# Learned estimates of DFT results for real and hypothetical materials (not first-principles results)

* chromium(110)/barium tungstate (101) interface: ML-r2SCAN+rVV10 (remark: this method failed a lab check) work of separation 0.74 J/m²
* Cs3Pb2Br7 (Amm2, No. 38): ML-r2SCAN+U+rVV10 hole mass 0.37 m_e